Machine-learning estimates, not calculations

| compound | theory | remark | work of separation [J/m²] |
|---|---|---|---|
| orthorhombic Sr3GeO (010) with an orthorhombic CaSO4 (010) overlayer | ML-estimated r2SCAN+rVV10 | - | 1.1 |
| tetragonal CdSnAs2 (110) with an orthorhombic ZrSi2 (001) overlayer | ML-estimated r2SCAN+rVV10 | this method failed a lab check: work of separation | 1.3 |
| monoclinic InTaO4 (010) with a tetragonal RbAlF4 (001) overlayer | ML-estimated r2SCAN+rVV10 | - | 0.2 |
| tetragonal PdHg (110) with a cubic HfB12 (111) overlayer | ML-estimated r2SCAN+rVV10 | - | 2.7 |
| InSe (0001) (P-6m2) with a hexagonal NiSb (0001) overlayer | ML-estimated r2SCAN+rVV10 | this method failed a lab check: work of separation | 1.6 |
| P21/m TiS3(001) on I4/mmm Ba2ZnN2(001) | ML-estimated r2SCAN+rVV10 | - | 0.8 |
| P4/mmm TiAl(110) on P-3m1 La2O2Se(01-11) | ML-estimated r2SCAN+rVV10 | this method failed a lab check: work of separation | 1.4 |
| orthorhombic VB (001) with a cubic SrMg (110) overlayer | ML-estimated r2SCAN+rVV10 | - | 2.2 |
| trigonal AgScSe2 (10-12) with a cubic NdZn (110) overlayer | ML-estimated r2SCAN+rVV10 | this method failed a lab check: work of separation | 1.5 |
| cubic LaPd3 (110) with a cubic YMg (100) overlayer | ML-estimated r2SCAN+rVV10 | - | 3.5 |
| R-3m Sb2Te3(0001) on P42/nmc HfO2(100) | ML-estimated r2SCAN+rVV10 | - | 0.5 |
| monoclinic Nb2Se (001) with a tetragonal V3B2 (110) overlayer | ML-estimated r2SCAN+rVV10 | - | 3 |
| Pt3Sn(111) on V-ended V3Si(111) (A15 structure) | ML-estimated r2SCAN+rVV10 | this method has passed no lab check, and failed one on pairs that react | 4.2 |
| Mg(0001) on N-ended Ta2N(11−21) (ε-Fe2N structure) | ML-estimated r2SCAN+rVV10 | this method has passed no lab check, and failed one on pairs that react | 2 |
| cubic SrMg (100) with a tetragonal Hf2Si (001) overlayer | ML-estimated r2SCAN+rVV10 | - | 2.3 |
| hexagonal LiO (0001) with a hexagonal Nb4AlC3 (0001) overlayer | ML-estimated r2SCAN+rVV10 | this method failed a lab check: work of separation | 9 |
| rhombohedral MoS2 (0001) with a tetragonal GeO2 (110) overlayer | ML-estimated r2SCAN+rVV10 | - | 0.4 |
| tetragonal Mn2Au (001) with a tetragonal Hf2Si (001) overlayer | ML-estimated r2SCAN+rVV10 | - | 3.6 |
| rhombohedral KTbS2 (0001) with a cubic Pt (111) overlayer | ML-estimated r2SCAN+rVV10 | this method failed a lab check: work of separation | 0.5 |
| cubic MnS (100) with an orthorhombic PtSi (011) overlayer | ML-estimated r2SCAN+rVV10 | this method failed a lab check: work of separation | 1.1 |
| I4/mcm Hf2Si(001) on R-3m CuAlO2(11-20) | ML-estimated r2SCAN+rVV10 | this method failed a lab check: work of separation | 2.3 |
| cubic ZnAl2S4 (110) with a cubic Li2S (110) overlayer | ML-estimated r2SCAN+rVV10 | - | 0.6 |
| Zr (0001) bonded to VC (001) | ML-estimated r2SCAN+rVV10 | this method has passed no lab check, and failed one on pairs that react | 4.1 |
| TiN (001) bonded to Li3PO4 (010) | ML-estimated r2SCAN+rVV10 | this method failed a lab check: a work of adhesion's change between two substrates | 0.7 |
| P63/mmc Tc(10-10) on P3121 BeF2(10-11) | ML-estimated r2SCAN+rVV10 | this method failed a lab check: work of separation | 0.8 |
| cubic Li2S (110) with a cubic Cu3VSe4 (110) overlayer | ML-estimated r2SCAN+rVV10 | - | 0.8 |
| cubic MgS (100) with a cubic Li3NbO4 (100) overlayer | ML-estimated r2SCAN+rVV10 | - | 0.6 |
| Os (0001) bonded to TaSi2 (0001) | ML-estimated r2SCAN+rVV10 | this method has passed no lab check, and failed one on pairs that react | 4.8 |
| orthorhombic Na3AgO2 (001) with a cubic LaNi2 (100) overlayer | ML-estimated r2SCAN+rVV10 | this method failed a lab check: work of separation | 1.7 |
| tetragonal CuAl2 (101) with a rhombohedral PtCoO2 (0001) overlayer | ML-estimated r2SCAN+rVV10 | - | 5.6 |
| tetragonal KrF2 (101) with a cubic Co2MnSn (111) overlayer | ML-estimated r2SCAN+rVV10 | this method failed a lab check: work of separation | 4 |
| Pm-3m MgAu(110) on Fm-3m Rh(111) | ML-estimated r2SCAN+rVV10 | - | 3.1 |